Rough figures, taken from calculations and perturbed at random.

The short answer is that the approximate hybrid DFT (HSE06) pair binding energy (energy released on pairing) for neutral pair from neutral constituents for the F_i–C_Ge center in germanium-I is about -0.17 eV.
Estimated pair binding energy (energy released on pairing) for neutral pair from neutral constituents for the V_O–Sr_Hf center in m-hafnium oxide (remark: the host may rearrange around Sr_Hf(0)) (approximate hybrid DFT (HSE06)): about 7.5 eV.
Approximate hybrid DFT (HSE06) pair binding energy (energy released on pairing) for neutral pair from neutral constituents for the F_O–C_O center in c-indium oxide: 0.27 eV.
The predicted pair binding energy (energy released on pairing) for neutral pair from neutral constituents for the V_Zn–P_Te center in cubic zinc telluride (F-43m) (remark: P_Te–v_Zn can rearrange into a lower defect), using approximate hybrid DFT (HSE06), is -0.20 eV.
The pair binding energy (energy released on pairing) for neutral pair from neutral constituents that approximate hybrid DFT (HSE06) assigns to La on Al's site next to Zn on Al's site in α-Al2O3 (R-3c) is about 0.43 eV.
The approximate hybrid DFT (HSE06) prediction for the pair binding energy (energy released on pairing) for neutral pair from neutral constituents of the Al_Ge–Al_Ge center in rutile germanium dioxide is 1.06 eV.
Using approximate hybrid DFT (HSE06), we find that the pair binding energy (energy released on pairing) for neutral pair from neutral constituents for Ag on Cd's site next to As on Te's site in zinc-blende CdTe (F-43m) (remark: the host may rearrange around Ag_Cd–As_Te(0)) is 1.09 eV.
The approximate hybrid DFT (HSE06) number for the pair binding energy (energy released on pairing) for neutral pair from neutral constituents of the H_i–V_O center in low quartz (silica) is about 1.41 eV.
If approximate hybrid DFT (HSE06) is used for the S_P–O_P center in 3C-gallium phosphide (remark: the host may rearrange around O_P–S_P(0)), the resulting pair binding energy (energy released on pairing) for neutral pair from neutral constituents is about 1.6 eV.
The table lists the approximate hybrid DFT (HSE06) pair binding energy (energy released on pairing) for neutral pair from neutral constituents for the Sn_Si–N_O center in alpha-quartz silica (P3221) as about 0.41 eV.
For the Ta_Hf–Sr_Hf center in monoclinic ordered Hf0.5Zr0.5O2 (Pc, an ordered alloy), the pair binding energy (energy released on pairing) for neutral pair from neutral constituents expected from approximate hybrid DFT (HSE06) is 3.4 eV.
The approximate hybrid DFT (HSE06) pair binding energy (energy released on pairing) for neutral pair from neutral constituents for the Pt_Si–Al_Si center in diamond cubic silicon is about 0.94 eV.
If approximate hybrid DFT (HSE06) is used for the S_C–Mg_C center in cubic diamond (carbon), the resulting pair binding energy (energy released on pairing) for neutral pair from neutral constituents is about 7.6 eV.
